Surrogate-model predictions

At the ML-r2SCAN+rVV10 level, orthorhombic YAlO3(001) grown on orthorhombic Sr2SnS4(100) shows an ideal work of separation of 0.6 J m⁻². At the ML-r2SCAN+rVV10 level, P63/mmc C(0001) on Fm-3m HfN(100) shows an ideal work of separation of 0.8 J m⁻². According to ML-r2SCAN+rVV10, rhombohedral MgTiO3(0001) grown on rhombohedral CaPdF6(01-12) has an ideal work of separation of 0.8 J m⁻². According to ML-r2SCAN+rVV10, tetragonal Nb4N5(001) grown on cubic RuAl(100) has an ideal work of separation of 3.8 J m⁻². According to ML-r2SCAN+rVV10, tetragonal Cu2S(100) grown on half-Heusler LiZnN(110) has an ideal work of separation of 0.8 J m⁻². According to ML-r2SCAN+rVV10, tetragonal Hf5Te4(110) grown on monoclinic HgCdO2(100) (remark: this method failed a lab check: work of separation) has an ideal work of separation of 1.7 J m⁻². According to ML-r2SCAN+rVV10, cubic Ni3Ge(110) grown on monoclinic ScNbO4(010) (remark: this method failed a lab check: work of separation) has an ideal work of separation of 1.6 J m⁻². According to ML-r2SCAN+rVV10, Pm-3m Ni3Si(111) on P213 CoSi(110) has an ideal work of separation of 3.7 J m⁻². According to ML-r2SCAN+rVV10, Sc(0001) deposited on δ-MoN-structured MoN(10−10) (remark: this method has passed no lab check, and failed one on pairs that react) has an ideal work of separation of 3.8 J m⁻². At the ML-r2SCAN+rVV10 level, tetragonal Ba2PbO4(112) grown on orthorhombic AgCu2PS4(010) shows an ideal work of separation of 0.7 J m⁻². According to ML-r2SCAN+rVV10, chalcopyrite CuBS2(110) grown on rhombohedral NaYS2(10-14) has an ideal work of separation of 0.4 J m⁻². According to ML-r2SCAN+rVV10, fcc Co(111) grown on cubic LaPb3(111) has an ideal work of separation of 2.5 J m⁻². According to ML-r2SCAN+rVV10, P21/c XeF3(11-1) on Fm-3m PbSe(100) has an ideal work of separation of 1.5 J m⁻². At the ML-r2SCAN+rVV10 level, trigonal SiTe2(0001) grown on hexagonal Hf2S(10-12) shows an ideal work of separation of 2.9 J m⁻². According to ML-r2SCAN+rVV10, R-3m HgIn(01-12) on R-3m Bi(01-12) has an ideal work of separation of 0.8 J m⁻². According to ML-r2SCAN+rVV10, rhombohedral La4Ti3O12(0001) grown on tetragonal ScPO4(110) has an ideal work of separation of 1.2 J m⁻². At the ML-r2SCAN+rVV10 level, orthorhombic PtGe(101) grown on cubic LaH2(110) shows an ideal work of separation of 1.8 J m⁻². At the ML-r2SCAN+rVV10 level, bcc Nb(100) grown on CsCl-type ThTe(110) shows an ideal work of separation of 2.6 J m⁻². At the ML-r2SCAN+rVV10 level, Cmcm BaPd(010) on P63/mmc C(0001) shows an ideal work of separation of 0.6 J m⁻². According to ML-r2SCAN+rVV10, R-3m RbHoSe2(10-11) on I4/m Ga2Te5(101) has an ideal work of separation of 0.4 J m⁻². At the ML-r2SCAN+rVV10 level, tetragonal Ta3B2(100) grown on rhombohedral SrNiF6(11-20) (remark: this method failed a lab check: work of separation) shows an ideal work of separation of 4.7 J m⁻². At the ML-r2SCAN+rVV10 level, cubic CaSe(100) grown on hexagonal YCuO2(11-20) shows an ideal work of separation of 1 J m⁻². According to ML-r2SCAN+rVV10, Fd-3m C(111) on R-3m KLaTe2(0001) has an ideal work of separation of 0.8 J m⁻². At the ML-r2SCAN+rVV10 level, tetragonal TiAlN2(110) [rock salt (100)] grown on brownmillerite Ba2In2O5(100) (remark: this method failed a lab check: work of separation) shows an ideal work of separation of 2.4 J m⁻². At the ML-r2SCAN+rVV10 level, monoclinic Ni3Sn4(001) grown on tetragonal Y2BiO2(001) shows an ideal work of separation of 2.4 J m⁻². According to ML-r2SCAN+rVV10, cubic ZrRh3(111) grown on bcc Nb(111) has an ideal work of separation of 4.6 J m⁻². According to ML-r2SCAN+rVV10, P63mc ZnO(0001)B on P63mc GaN(0001)A has an ideal work of separation of 4.3 J m⁻². According to ML-r2SCAN+rVV10, Fm-3m TbTe(100) on Fd-3m SrPd2(100) has an ideal work of separation of 1.6 J m⁻². According to ML-r2SCAN+rVV10, Pm-3m NdZn(111) on P-3m1 CaMg2As2(0001) (remark: this method failed a lab check: work of separation) has an ideal work of separation of 1.4 J m⁻². At the ML-r2SCAN+rVV10 level, rock-salt HoS(100) grown on δ-NbN(100) shows an ideal work of separation of 1.5 J m⁻². According to ML-r2SCAN+rVV10, P63/mmc Zr(10-10) on Pnma BaH2(100) (remark: this method failed a lab check: work of separation) has an ideal work of separation of 1.7 J m⁻². According to ML-r2SCAN+rVV10, cubic RbCl(100) grown on orthorhombic P(010) has an ideal work of separation of 0.2 J m⁻².